Estimated by a model fitted to DFT

| crystal | functional | remark | ideal work of separation [J/m²] |
|---|---|---|---|
| Cmc21 Ca3Ti2O7(110)/I41/amd BaCu2O2(100) interface | ML-predicted r2SCAN+rVV10 | - | 1.3 |
| Pm-3m NbRh3(110)/F-43m AgI(100) interface | ML-predicted r2SCAN+rVV10 | this method failed a lab check: work of separation | 1.7 |
| P41212 Ti5Si4(001)/Fm-3m VN(100) interface | ML-predicted r2SCAN+rVV10 | - | 2.8 |
| Pm-3m NbRh3(110)/Fm-3m Pt(100) interface | ML-predicted r2SCAN+rVV10 | - | 5.5 |
| P42/mnm MoO2(101)/P21/c Sr2B2O5(101) interface | ML-predicted r2SCAN+rVV10 | this method failed a lab check: work of separation | 1.1 |
| Cmcm Nb2B3(111)/P21/m Nb2Se3(10-1) interface | ML-predicted r2SCAN+rVV10 | - | 1.3 |
| La(111) on Pd-ended PdCoO2(0001) (delafossite structure) | ML-predicted r2SCAN+rVV10 | this method has passed no lab check, and failed one on pairs that react | 4.6 |
| Fm-3m ZrN(100)/Fm-3m K2PtCl6(100) interface | ML-predicted r2SCAN+rVV10 | this method failed a lab check: work of separation | 0.8 |
| Pm-3m ErMg(100)/R-3 CaSnO3(10-14) interface | ML-predicted r2SCAN+rVV10 | this method failed a lab check: work of separation | 3.1 |
| I4/mmm In(110)/Fm-3m Co2MnSi(110) interface | ML-predicted r2SCAN+rVV10 | - | 2.2 |
| K(110) deposited on Ni2Si(210) | ML-predicted r2SCAN+rVV10 | this method has passed no lab check, and failed one on pairs that react | 1.2 |
| I41/amd Sn(100)/Pm-3m TiRe(111) interface | ML-predicted r2SCAN+rVV10 | - | 3.6 |
| Fm-3m PtSn2(110) on P4/mmm MnIr(101) | ML-predicted r2SCAN+rVV10 | - | 2.6 |
| Cmcm ZrSi(010)/Cmce BaSiN2(010) interface | ML-predicted r2SCAN+rVV10 | this method failed a lab check: work of separation | 0.6 |
| Tl(0001) deposited on TiSi-ended Ti5Si3(0001) | ML-predicted r2SCAN+rVV10 | this method has passed no lab check, and failed one on pairs that react | 1.4 |
| Fd-3m ZnAl2O4(100)/C2/c Ba2ZnO3(001) interface | ML-predicted r2SCAN+rVV10 | - | 2.4 |
| Pnnm Zr2Se(100)/P63/mcm Ti5Si3(10-11) interface | ML-predicted r2SCAN+rVV10 | - | 2.4 |
| Pm-3m ZrRh3(111) on R-3m SnSb2Te4(0001) | ML-predicted r2SCAN+rVV10 | this method failed a lab check: work of separation | 2.2 |
| I4/mmm VNi3(001)/C2/m In2Ge2O7(010) interface | ML-predicted r2SCAN+rVV10 | this method failed a lab check: work of separation | 2.8 |
| P42/mnm TaO2(110) on P4/mmm MnIr(112) | ML-predicted r2SCAN+rVV10 | - | 2.1 |
| Fm-3m LaBi(100) on P-3m1 La2O3(0001) | ML-predicted r2SCAN+rVV10 | this method failed a lab check: work of separation | 1 |
| P3121 Te(10-10)/Fm-3m PbS(100) interface | ML-predicted r2SCAN+rVV10 | - | 0.3 |
| Pnma Ni2Si(001)/Pm-3m Ti3AlN(110) interface | ML-predicted r2SCAN+rVV10 | - | 4.9 |
| P63/mmc Ta2AlC(0001)/R-3m Sr3P2O8(01-12) interface | ML-predicted r2SCAN+rVV10 | this method failed a lab check: work of separation | 1.2 |
| Fd-3m ZrMo2(110)/Fm-3m NaI(100) interface | ML-predicted r2SCAN+rVV10 | this method failed a lab check: work of separation | 0.8 |
| Pm-3m ScAl3(110)/Pm-3m BaSnO3(100) interface | ML-predicted r2SCAN+rVV10 | this method failed a lab check: work of separation | 2.7 |
| I-43d Y2C3(100)/P-6m2 WN(10-10) interface | ML-predicted r2SCAN+rVV10 | - | 2.1 |
| I4/mmm Gd2BiO2(001)/I41md TaP(103) interface | ML-predicted r2SCAN+rVV10 | - | 2.6 |
| Fd-3m MgIn2S4(100)/I4/mmm Ba4Sb2O(001) interface | ML-predicted r2SCAN+rVV10 | - | 1 |
| P42/ncm AuBr(001)/Fm-3m NaF(100) interface | ML-predicted r2SCAN+rVV10 | - | 0.2 |
| P42/nmc Nb4O5(201)/P3121 BiPO4(0001) interface | ML-predicted r2SCAN+rVV10 | this method failed a lab check: work of separation | 1.7 |
| I41md TaP(101)/P42/mnm MnF2(101) interface | ML-predicted r2SCAN+rVV10 | this method failed a lab check: work of separation | 1.2 |